Properties predicted by machine learning for known or invented materials (not calculations)

[ML-r2SCAN] Sr-doped Ag at 650 K: free energy of segregation to grain boundaries = -0.9 eV
[ML-r2SCAN+rVV10] NiSi2(111)/Mo(110) (remark: this method failed a lab check): work of separation = 3.8 J/m²
[ML-r2SCAN] In5Ni6Sn3Pt3 (P63mc): energy of formation = -0.3 eV/atom
[ML-r2SCAN+rVV10] Cr(110) coating on Y2O3(110) (bixbyite structure) (remark: this method failed a lab check): work of separation = 1.6 J/m²
[ML-r2SCAN] IrRhPtOsO6 (#66): shear modulus = 94 GPa
[ML-r2SCAN+rVV10 with HSE06 band edges] Ca2AsI(0001) covered by CoPt(100) (remark: this method failed a lab check): electron barrier = 1.3 eV
[ML-r2SCAN] ScVN2 (I41/amd): phonon-limited resistivity at 300 K = 60 μΩ cm
[ML-r2SCAN+rVV10 with HSE06 band edges] GaAs(110) on top of BaMg2Sb2(0001): valence offset (film less substrate) = -0.1 eV
[an ML model of a dielectric-dependent hybrid with spin–orbit coupling] interface of Ba0.5Pb0.5Ti0.5Ge0.5O3 with PbTiO3, strained to PbHf0.25Sn0.75O3 (001) (remark: this method failed a lab check): hole barrier from the first layer into the second = -0.5 eV
[ML-r2SCAN] La3FeSi8 (R32), (0001) surface: work function = 3.7 eV
[ML-r2SCAN] SrCaCu2O4 (I4/mmm): shear modulus = 73 GPa
[ML-r2SCAN+rVV10] P-3m1 NiTe2(0001) on Pm-3m YbIn(100) (remark: this method failed a lab check): work of separation = 1.9 J/m²
[ML-r2SCAN] Hf (#191), isolated Ni solute atom: heat of solution from its element = 0.7 eV
[ML-r2SCAN] CoMoNb2 (#123): plasma frequency = 4.8 eV
[ML-r2SCAN+U and HSE06] BiMnO5As (#2): electronic permittivity = 3.9
[ML-r2SCAN] Be2BaTeO6 (#15): static permittivity = 10
[ML-HSE06] RbSeH (P21/m): predicted band gap = 3.6 eV
[ML-HSE06] PbHgSr2 (#225): predicted band gap = 0.1 eV
[ML-r2SCAN+rVV10] NaTlTe2 (#6): mean lattice thermal conductivity with one isotope of each element at 300 K by the Boltzmann equation in r2SCAN = 0.5 W/(m K)
[ML-r2SCAN] Ga2MgSiP4 (#31): energy of formation = -0.5 eV/atom
[ML-r2SCAN] (001) GaZr4N2 surface (#63): surface energy = 2.0 J/m2
[ML-HSE06] Sn7U7MgCs2S31 (#4): predicted band gap = 1.2 eV
[ML-r2SCAN+rVV10 with HSE06 band edges] ZnV2O6(10-1) on top of Ca3BiN(110): valence offset (film less substrate) = -3.5 eV
[ML-r2SCAN on a learned potential's paths] MgGeP2 (#122), Mg diffusing interstitially, ion charge: 2, path: the easiest: migration barrier = 0.4 eV
[ML-r2SCAN] BeTi2P3N8 (#1): mean electron mass = 2.7 m_e
[ML-r2SCAN+rVV10] La2Cu (Pnma), (001) surface: work function = 2.7 eV
[ML-r2SCAN+rVV10 with HSE06 band edges] Y3TaO7(110) on top of La2GeI2(0001): valence offset (film less substrate) = -2.2 eV
[ML-r2SCAN+rVV10] amorphous Ge35Zn33Sn32 oxide (remark: a learned potential made the glass): formation energy = -1.7 eV/atom
[ML-r2SCAN] PbRu/HfO2 gate stack (remark: a learned potential made the glass): unrelaxed work of separation = 0.2 J/m²
[ML-r2SCAN] Ti3Lu on amorphous SiO2 (remark: a learned potential made the glass; this method failed a lab check): effective work function = 3.4 eV
[ML-r2SCAN] (001) Ni2PdSc surface (#59): adsorption energy of N by r2SCAN = -0.7 eV
[ML-r2SCAN with hybrid band edges] 1L-MoS2/LaO1.09N0.27 interface (remark: a learned potential made the glass; this method failed a lab check): electron barrier = 2.6 eV